Within ML-r2SCAN+U, Ba3FeRhO6 (R-3c, #167) (temp. 300 K) is found to have a phonon thermal conductivity (κph) of 4.8 W/(m K).